Machine-learned estimates follow: all values approximate what the named method would give, and none is a calculation or measurement. Some random noise has been added.

For an interface between Zr2Cu and Si(111) containing one In atom in place of a host Si atom (remark: an idealized interface), surrogate r2SCAN gives the interfacial segregation energy (energy at the preferred interface site, taking the semiconductor interior as zero) as -1.74 eV.
For reference, the surrogate r2SCAN segregation energy per dopant atom for C at an interstitial site at the interface of Si(110) with an overlayer of YRh5 (remark: an idealized interface) is -2.2 eV.
For a system consisting of substitutional Bi at the plane of contact between Ni2B and Ge(111) (remark: an idealized interface), the surrogate r2SCAN segregation energy (best interface site versus semiconductor bulk, negative values favour pile-up) is -1.13 eV.
What does surrogate r2SCAN give for the segregation energy (dopant energy at the best interface site minus that inside the semiconductor) of interstitial Ru at the plane of contact between a-CaO and Si(001) (remark: an idealized interface; a learned potential made the glass)? 0.0 eV.
We consider an interface between Y3Si5 (AlB2 type with ordered vacancies) and Ge(001) containing P at a site normally held by Ge (remark: an idealized interface), for which the surrogate r2SCAN dopant segregation energy (positive if the dopant prefers the semiconductor interior to every interface site) is -1.6 eV.
The predicted energy of segregation (dopant at the optimal interface site minus dopant in the semiconductor) for the Sc_i defect at the Ir (fcc)/Si(111) interface (remark: an idealized interface), using surrogate r2SCAN, is -3.10 eV.
Entry for V3Ge on Si(111) with the Al-on-Si substitution at the interface (remark: an idealized interface): surrogate r2SCAN energy of segregation (dopant at the optimal interface site minus dopant in the semiconductor) = about -1.57 eV.
For one Cr atom in an interstitial position at the junction of BaGe and Si(001) (remark: an idealized interface), surrogate r2SCAN gives the interface segregation energy as -1.86 eV.
This section concerns a single P atom replacing Si at the TaRu (relaxed from COD 1523017)/Si(111) interface (remark: an idealized interface), whose interfacial segregation energy in surrogate r2SCAN is -1.2 eV.
In this work, the segregation energy (negative when the best interface site is more stable than a site inside the semiconductor) for the B_i defect placed at the V3Pd-on-Si(111) interface (remark: an idealized interface) at the surrogate r2SCAN level is -3.4 eV.
Applied to one H atom in an interstitial position where Pd (fcc) meets Ge(001) (remark: an idealized interface), surrogate r2SCAN gives the segregation energy (energy change on moving the dopant from inside the semiconductor to its most stable interface site) as about -1.2 eV.
Result for substitutional Ga on the Si site at the junction of Ni2In3 and Si(001) (remark: an idealized interface), surrogate r2SCAN level, interfacial segregation energy (energy at the preferred interface site, taking the semiconductor interior as zero): -1.3 eV.
[surrogate r2SCAN] The energy of segregation (dopant at the optimal interface site minus dopant in the semiconductor) for substitutional Te at the buried interface of V3Ge (relaxed from COD 1538974)-covered Si(001) (remark: an idealized interface) is -1.7 eV.
